crystal & symmetry & method & mean sound velocity v$_{m}$ [km/s] \\
\hline
Ti$_{2}$Ni$_{3}$Ga$_{2}$ & R3m, No. 160 & ML-r²SCAN & 3.16 \\
Al$_{3}$Ga$_{2}$Ag$_{9}$Ge$_{6}$B & Pm, No. 6 & ML-r²SCAN & 2.13 \\
Zn$_{7}$AgPdAu$_{6}$ & P-3m1, No. 164 & ML-r²SCAN & 1.47 \\
SrCa2SbO6 & P1 & ML-r²SCAN & 3.54 \\
La3Ni2Ge4 & C2/m & ML-r²SCAN & 2.84 \\
RbCa$_{2}$Br$_{5}$ & I4/mcm, No. 140 & ML-r2SCAN+rVV10 & 2.08 \\
HgZrBi & P4/nmm, No. 129 & ML-r2SCAN+rVV10 & 1.75 \\
PSc$_{4}$N$_{3}$ & P6$_{3}$/mmc, No. 194 & ML-r²SCAN & 5.94 \\
Sc$_{3}$Bi$_{2}$Hf & Immm, No. 71 & ML-r2SCAN+rVV10 & 2.32 \\
CrMn$_{2}$Co & Fm-3m, No. 225 & ML-r²SCAN & 3.93 \\
Y$_{6}$ZrSe$_{8}$ & Fm-3m, No. 225 & ML-r²SCAN & 3.01 \\
Ni5Rh19P12 & P-62m & ML-r²SCAN & 3.03 \\